Estimates for ideal, clean interfaces

When a tetragonal PdHg (111)/β-MoTe₂ (001) junction is calculated with surrogate r2SCAN+rVV10, the ideal work of separation (W_sep) is 1.03 J m⁻².